compound  symmetry  system  functional  WF [eV]
(101)-oriented MnIrGa surface  Pnma, #62  -  ML-r2SCAN  4.33
(111)-oriented OsPdSb6 surface  C2/m, #12  -  ML-r2SCAN  4.56
(102)-oriented Nb2CrIr9 surface  P4/mmm, #123  -  ML-r2SCAN  4.81
(110)-oriented Pd2MnSi surface  Fm-3m, #225  -  ML-r2SCAN  4.52
(001)-oriented V2Ta2C3 surface  Cmcm, #63  -  ML-r2SCAN  3.75
PtTe  P213  (211) surface  ML-r2SCAN  4.77
Sc2ZnC  P63/mmc  (10-10) surface  ML-r2SCAN  2.99
(101)-oriented CrFe14Ga surface  Cmmm, #65  -  ML-PBEsol  4.36